Provenance: each value below was estimated by a machine-learned model emulating the named method, and none was calculated or measured. Some random noise has been added.

For the Zr_i defect bound to a complex of one vacancy and two C on adjoining lattice sites in Si, the ML-predicted HSE06 hybrid DFT interstitial detachment energy (cost of moving the added interstitial far from the cluster, all species neutral) is 4.5 eV.
According to ML-predicted r2SCAN meta-GGA, the bulk-to-interface segregation energy for the scandium interstitial at the interface that Ge(111) forms with Be (remark: an idealized interface) equals -1.7 eV.
For Bi on B's site next to Si on B's site in BN (F-43m), the binding energy of the complex for neutral pair from neutral constituents (positive if bound) expected from ML-predicted HSE06 hybrid DFT is 0.90 eV.
Note that the ML-predicted r2SCAN meta-GGA interfacial dopant segregation energy for tellurium occupying one Si site at the interface that Si(111) forms with YCu2 (remark: an idealized interface) is about -2.10 eV.
ML-predicted HSE06 hybrid DFT binding energy (neutral pair from neutral constituents, energy cost of separating the pair) for Cl on Si's site next to Li on Si's site in diamond cubic Si (Fd-3m): 3.3 eV.
This section concerns the YZn3/Si(110) heterointerface hosting an extra sulfur atom between lattice sites (remark: an idealized interface), whose segregation energy (dopant energy at the best interface site minus that inside the semiconductor) in ML-predicted r2SCAN meta-GGA is about -3.12 eV.
The short answer is that the ML-predicted r2SCAN meta-GGA work of separation (relaxed separated slabs minus the joined interface, per unit area, with the impurity on its preferred side) for an interface holding phosphorus at an areal density of 8.5 nm^-2 between La(111) and PdSi(011) (remark: not checked against measurements) is 1.36 J/m^2.
